Estimated by a model fitted to DFT

hexagonal Ru₂B₃(10-11)/tetragonal MgGeAs₂(001) was studied in ML-predicted r2SCAN+rVV10 (remark: this method failed a lab check: work of separation), where its work per unit area to separate the interface into two free surfaces equals 2.26 J m-2.
Ti(0001) on YB2(10−11) (aluminium diboride structure) was studied in ML-predicted r2SCAN+rVV10 (remark: this method has passed no lab check, and failed one on pairs that react), where its reversible work per unit area to separate the interface into two free surfaces equals 3.48 J m-2.
Within ML-predicted r2SCAN+rVV10, orthorhombic Zr₃AlN(001)/tetragonal Ta₅Si₃(101) is found to have a work per unit area to separate the interface into two free surfaces of 4.14 J m-2.
trigonal Ta₂C(10-10)/cubic SrPo(100) was studied in ML-predicted r2SCAN+rVV10 (remark: this method failed a lab check: work of separation), where its work per unit area to separate the interface into two free surfaces equals 1.77 J m-2.
Within ML-predicted r2SCAN+rVV10, tetragonal AgLaOS(001)/orthorhombic In₄Se₃(010) is found to have a work per unit area to separate the interface into two free surfaces of 0.66 J m-2.
Within ML-predicted r2SCAN+rVV10, cubic Pd₃Sn(111)/cubic CaS(100) (remark: this method failed a lab check: work of separation) is found to have a work per unit area to separate the interface into two free surfaces of 0.91 J m-2.
Within ML-predicted r2SCAN+rVV10, Fm-3m CoSi2(111) on P63/mmc Cd(0001) is found to have a work per unit area to separate the interface into two free surfaces of 1.34 J m-2.
Within ML-predicted r2SCAN+rVV10, cubic SrPd₂(111)/hexagonal Ti(10-11) is found to have a work per unit area to separate the interface into two free surfaces of 2.52 J m-2.